Approximate values from a learned model for materials that may not exist.

[ML-HSE06 hybrid DFT] CsFrTa4O10F2 (#119): predicted energy band gap = 4.76 eV
[ML-HSE06 hybrid DFT] TlFe6ReAg2O4F18 (#8): predicted energy band gap = 1.91 eV